Estimated by a model fitted to DFT

According to ML-predicted HSE06 hybrid DFT, a complex of molybdenum at the hafnium position and indium at the hafnium position in monoclinic HfO$_2$ (P2$_1$/c) has a pairing energy for neutral pair from neutral constituents (isolated defects minus complex) of 2.98 eV.
According to surrogate HSE06 hybrid DFT, a complex of aluminum at the indium position and silver at the indium position in InGaZnO$_4$ (P2/m) (ordered mixed crystal) has a pairing energy for Ag$_\text{In}^{+}$ + Al$_\text{In}^{0}$ -> (Ag$_\text{In}$-Al$_\text{In}$)$^{+}$ (isolated defects minus complex) of 0.3 eV.